Surrogate-model predictions for real and hypothetical materials (not first-principles results).

the RbH(100) [Fm-3m]/SrCO3(101) [Pnma] interface was studied in ML-r2SCAN+rVV10, where its interfacial dipole shift equals -0.5 eV.

the ThOTe(001) [P4/nmm]/AlInAs2(112) [P-4m2] [zincblende (110)] interface was studied in ML-r2SCAN+rVV10, where its interfacial dipole shift equals -0.1 eV.

Within ML-r2SCAN+rVV10, the AlGaAs2(112) [P-4m2] [zincblende (110)]/SrCl2(111) [Fm-3m] interface is found to have an interfacial dipole shift of 0.9 eV.

Within ML-r2SCAN+rVV10, the WC(10-11) [P-6m2]/AgLaOS(001) [P4/nmm] interface, fit 3 is found to have an interfacial dipole shift of 0.8 eV.

Within ML-r2SCAN+rVV10, the CaTe(100) [Fm-3m]/AlInN2(010) [Pmc21] [wurtzite (10-10)] interface is found to have an interfacial dipole shift of -0.3 eV.

the BaS3(100) [P-421m]/SrTiO3(100) [Pm-3m] interface was studied in ML-r2SCAN+rVV10, where its interfacial dipole shift equals 0.5 eV.

Within ML-r2SCAN+rVV10, R-3m NaErS2(0001) on R-3m Bi2Te3(0001) is found to have an interfacial dipole shift of -1.0 eV.

Within ML-r2SCAN+rVV10, the BeO(10-10) [P63mc]/RbO(011) [Immm] interface is found to have an interfacial dipole shift of 0.5 eV.

the Y2O3(110) [Ia-3]/CsF(110) [Fm-3m] interface was studied in ML-r2SCAN+rVV10, where its interfacial dipole shift equals 1.4 eV.

Within ML-r2SCAN+rVV10, the Sn(110) [I41/amd]/CuI(110) [F-43m] interface is found to have an interfacial dipole shift of -0.3 eV.

Within ML-r2SCAN+rVV10, the SrS(100) [Fm-3m]/Cu3TaTe4(100) [P-43m] interface is found to have an interfacial dipole shift of -0.4 eV.

Within ML-r2SCAN+rVV10, P4/mmm TiAl(110) on P4/nmm AgLaOS(102) is found to have an interfacial dipole shift of 0.8 eV.

Within ML-r2SCAN+rVV10, the Co(0001) [P63/mmc]/Ge(100) [Fd-3m] interface is found to have an interfacial dipole shift of 0.5 eV.

P63/mmc Zr2InN(0001) on P63/mmc MoSe2(0001) was studied in ML-r2SCAN+rVV10, where its interfacial dipole shift equals 0.0 eV.

P63/m Ba4Ta2O9(0001) on R-3m GeSb2Te4(0001) was studied in ML-r2SCAN+rVV10, where its interfacial dipole shift equals -1.0 eV.

Within ML-r2SCAN+rVV10, the ZrSiSe(001) [P4/nmm]/C(100) [Fd-3m] interface is found to have an interfacial dipole shift of -0.6 eV.